Surrogate-model predictions

HfO2 (Pca21), La on Hf's site next to interstitial vanadium (V, which isn't a vacancy) by estimated DFT-HSE06 (remark: shallow levels aren't counted) -> ε(2+/3+) − Ev 0.34 eV
α-Al2O3, Y_Al-Na_i pair by estimated HSE06 -> binding energy of the +1 complex 0.14 eV
diamond cubic Si, N_i interstitial beside an extra, interstitial lithium atom by ML-estimated HSE06 (remark: shallow levels aren't counted) -> +1/0 thermodynamic level (from VBM) 0.17 eV
monoclinic ZrO2, vacancy on the Zr sublattice and Be at an interstitial site on neighbouring sites by ML-estimated HSE06 -> binding energy (positive if they attract) (Fermi level at the conduction band's bottom) 2.02 eV
4H-SiC (P63mc), P on Si's site next to Sn on Si's site by surrogate HSE06 -> association energy for P_Si(+1) + Sn_Si(0) → P_Si–Sn_Si(+1) 0.03 eV
monoclinic Ga2O3, single Na atom replacing Ga and one Fe atom in place of a host Ga atom side by side by ML-HSE06 -> binding energy (positive if they attract) (Fe_Ga(0) + Na_Ga(-1) → Fe_Ga–Na_Ga(-1)) 0.48 eV